Surrogate-model predictions for real and hypothetical materials (not first-principles results):

We ran ML-r2SCAN+rVV10 on PbC2O2N2H6Br2 (P-1) and found that its universal anisotropy index is 2.61.
When NaAg3P (I4mm) is calculated with ML-r2SCAN, the universal anisotropy index is 1.65.
When Ni3RuAl4 (P4/mmm) is calculated with ML-r2SCAN, the universal anisotropy index is 0.74.
When EuCu6Ag6S12 (F-43m) is calculated with ML-r2SCAN, the universal anisotropy index is 0.30.